README: all listed values are machine-learned estimates of what the stated method would give and should not be cited as calculations or measurements. Some random noise has been added.

Note on the Cl$_{\mathrm{S}}$–Nb$_{\mathrm{i}}$ complex in 2H-MoS$_2$ (P6$_3$/mmc): binding energy E$_b$ for neutral defects (energy released on pairing) with estimated hybrid DFT (HSE06) is 0.1 eV.
For the Ti_i–Ni_i pair in 2H-moly disulfide (#194), the binding energy (positive if they attract) (between neutral defects) expected from estimated hybrid DFT (HSE06) is 1.1 eV.
The predicted impurity-modified work of separation for Sr(111) in contact with W-terminated tungsten carbide-structured WC(0001) across an interface containing H at a coverage of 1.71 ML (remark: not checked against measurements), using estimated DFT (r2SCAN), is 1.48 J/m^2.
System: the Co(0001)/fluorite-structured CaF2(111) interface after the addition of an amount of Si equivalent to 0.21 ML (remark: this method failed a lab check: a work of adhesion's change between two substrates); functional: estimated r2SCAN+rVV10; relaxed film-substrate work of separation: 0.42 J/m^2.
At the estimated hybrid DFT (HSE06) level, the binding energy Eb (neutral defects, energy cost of separating the pair) for the (Bi(As) + Se(As)) complex in AlAs is 0.09 eV.
Applied to the vacancy-centred MgSn2V cluster in diamond cubic Si, estimated hybrid DFT (HSE06) gives the total neutral-cluster binding energy as 3.5 eV.
For reference, the estimated DFT (r2SCAN) segregation energy (negative when the best interface site is more stable than a site inside the semiconductor) for substitutional N at the interface of SiGe(110) with an overlayer of NbSi2 (remark: an idealized interface) is -3.0 eV.
